Predictions of a model fitted to DFT for known or invented materials:

ML-r2SCAN run on YMoN2 (Pnma) finished: shear modulus = 149 GPa